{"compound": "monoclinic Sc3BiTe6", "space_group": "Pm, #6", "method": "ML-r2SCAN+rVV10", "remark": "without LO-TO splitting", "highest Γ-point phonon frequency [1/cm]": 243}
{"compound": "glassy Si0.07As0.04Te0.75Se0.14", "method": "ML-r2SCAN+D3", "remark": "a learned potential made the glass", "energy of formation [eV per atom]": 0.06}
{"compound": "monoclinic CdMgSb4", "space_group": "C2, #5", "method": "ML-r2SCAN+rVV10", "isotopically pure average lattice thermal conductivity at room temperature (r2SCAN, BTE) [W m-1 K-1]": 1.68}
{"compound": "Si3Ge(112) [diamond structure (110)]/ScS(100)", "method": "ML-r2SCAN+rVV10", "remark": "this method failed a lab check", "ideal work of separation [J/m^2]": 1.51}
{"compound": "MgCN2(11-20) deposited on Mg2V2O7(001)", "method": "ML-r2SCAN+rVV10 with HSE06 band edges", "VBM of MgCN2 relative to Mg2V2O7 [eV]": 2.26}
{"compound": "cubic CaF2(110) slab", "space_group": "Pa-3, #205", "system": "from the bulk band edges", "method": "ML-r2SCAN", "ionization energy [eV]": 7.77}
{"compound": "monoclinic Ga3BiS4", "space_group": "Cc, #9", "system": "Zr-for-Bi substitution", "method": "ML-r2SCAN+rVV10 with HSE06 band edges", "remark": "further charges may be stable", "charge-state transition level (+/0) referenced to the VBM [eV]": 1.50}
{"compound": "trigonal Al2YGe2(10-10) slab", "space_group": "P-3m1, #164", "method": "ML-r2SCAN", "surface energy γ [J/m^2]": 0.96}
{"compound": "orthorhombic V2O5", "space_group": "Fdd2, #43", "method": "ML-r2SCAN", "optical permittivity ε_opt": 3.18}
{"compound": "R-3m Pt3Te4(0001) on Immm LiC(101)", "method": "ML-r2SCAN+rVV10", "remark": "this method failed a lab check", "ideal work of separation [J/m^2]": 0.29}
{"compound": "rhombohedral V2CaO6", "space_group": "R-3m, #166", "system": "single Ca ↔ V site swap, charge: 0", "method": "ML-r2SCAN", "formation energy of a pair of neighbouring anti-site defects [eV]": 4.00}
{"compound": "La2O3", "space_group": "P-3m1", "system": "Zr on La's site", "method": "ML-PBE0", "remark": "further charges may be stable", "charge-state transition level (+/0) referenced to the VBM [eV]": 5.04}